Compound	Space group	Case	Method	Formation energy [eV]
KLaMo6Se6S2	P1	neutral Se vacancy, Se-rich	ML-r2SCAN+rVV10	3.44